ML-HSE06 gives ZnNaRb2KH6 [P-3m1] an optical permittivity ε_opt of 2.8.

ML-HSE06 gives NpCa3N4 [I4/mmm] an optical permittivity ε_opt of 6.2.

ML-HSE06 predicts that CoCsCl3 [P6_3/mmc] has an optical permittivity ε_opt of 3.0.

ML-r2SCAN gives Al20Li4O31 [R-3] an optical permittivity ε_opt of 3.0.

ML-HSE06 predicts that Mn4LuDy3Rb4Se12 [P-3m1] has an optical permittivity ε_opt of 5.2.

ML-HSE06 gives Li3BTe3 [C2/c] an optical permittivity ε_opt of 5.0.

ML-HSE06 gives RaCaP2O7 [P-1] an optical permittivity ε_opt of 2.7.

ML-r²SCAN+U+rVV10 and HSE06 predicts that Fe3(SeO4)2(OH)5·2H2O [P1] has an optical permittivity ε_opt of 3.3.

ML-r2SCAN gives KZn(CO3)(OH) [Pc] an optical permittivity ε_opt of 2.5.

ML-HSE06 predicts that Na2CO3 [P2_1/c] has an optical permittivity ε_opt of 2.2.

ML-r2SCAN predicts that Ga2CaSb2O7 [R32] has an optical permittivity ε_opt of 3.5.

ML-HSE06 predicts that BeCd2O3 [Imm2] has an optical permittivity ε_opt of 4.2.